formula	symmetry	system	functional	remark	result
C$_{18}$H$_{16}$N$_4$Pt	C2/c	platinum-site vacancy ($\mathrm{V_{Pt}}$), in the growth environment that most promotes this defect	ML-r²SCAN with HSE06 band edges	further charges may be stable	defect formation energy with E$_F$ halfway between the VBM and CBM 2.88 eV
BiAsTe3	R3m	Bi vacancy, in the growth that favours it most	ML-r²SCAN+rVV10 with HSE06 band edges	further charges may be stable	defect formation energy with E$_F$ halfway between the VBM and CBM 0.27 eV
Ca3Al2N4	C2/c	interstitial O	an ML model of the study of a defect (r²SCAN, against HSE06's band edges)	further charges may be stable	defect formation energy for a midgap Fermi level, minimized over the allowed atomic chemical potentials 2.79 eV
LuTaO$_4$	P2/c	chlorine-for-oxygen substitution ($\mathrm{Cl_{O}}$), in the growth environment that most promotes this defect	ML-r²SCAN with HSE06 band edges	further charges may be stable	defect formation energy with E$_F$ halfway between the VBM and CBM 1.16 eV
SiP$_2$	Pbam	boron-for-phosphorus substitution ($\mathrm{B_{P}}$), in the growth environment that most promotes this defect	ML-r²SCAN+rVV10 with HSE06 band edges	further charges may be stable	defect formation energy with E$_F$ halfway between the VBM and CBM 2.14 eV
La$_6$Cd$_7$Ga$_2$Te$_{18}$S	P1	tellurium-on-gallium antisite defect ($\mathrm{Te_{Ga}}$), in the growth environment that most promotes this defect	ML-r²SCAN+rVV10 with HSE06 band edges	further charges may be stable	defect formation energy with E$_F$ halfway between the VBM and CBM 1.33 eV
BiAsO4	P21/m	interstitial O, in the growth that favours it most	ML-r²SCAN with HSE06 band edges	further charges may be stable	defect formation energy with E$_F$ halfway between the VBM and CBM 2.22 eV
CdInPSe	R3m	tantalum-for-cadmium substitution ($\mathrm{Ta_{Cd}}$)	an ML model of the study of a defect (r²SCAN+rVV10, against HSE06's band edges, with one trapped carrier's self-interaction removed)	further charges may be stable	defect formation energy for a midgap Fermi level, minimized over the allowed atomic chemical potentials 2.02 eV